A fitted model's guesses for materials that may not exist (not first-principles results):

When the AlSb/Ge heterojunction (substrate: GaSb(001)) is calculated with ML-HSE06 with spin–orbit coupling (remark: this method failed a lab check), the conduction band offset E_c(Ge) − E_c(AlSb) is -1.13 eV.

We ran ML-r²SCAN+rVV10 on tetragonal Tl4Hg2TeI4Cl2 in P4/mmm and found that its average electron effective mass is 0.33 m₀.

When LuB3O6 in R3c is calculated with ML-r²SCAN, the average electron effective mass is 0.61 m₀.

We ran ML-r²SCAN+rVV10 on orthorhombic GeSe(100) on top of orthorhombic YF3(010) (remark: this method failed a lab check) and found that its work of separation (WoS) is 0.27 J m-2.

We ran ML-r²SCAN with HSE06's shift on a-Mg33.4Y11.9Al2.4O47N5.2 (remark: a learned potential made the glass; this method failed a lab check) and found that its estimated Tauc optical gap is 3.79 eV.

We ran ML-r²SCAN on YRh4Pt3 in R-3m and found that its modulus of rigidity (G) is 91 GPa.

We ran ML-r²SCAN on an orthorhombic Ca3Ni2Bi2(010) slab in Cmmm and found that its work function φ is 3.74 eV.

We ran ML-r²SCAN on a dilute Te solute in Ir in Fm-3m and found that its heat of solution ΔH_sol from the pure element is 2.58 eV.